Machine-learning estimates, not calculations

Within ML-r2SCAN+rVV10, the cubic Li₃Sb(100)/orthorhombic PbO(100) interface is found to have a work of separation of 0.47 J/m². Within ML-r2SCAN+rVV10, the TiO₂(101) [P4₂/mnm]/cubic Rb₂S(111) interface is found to have a work of separation of 0.36 J/m².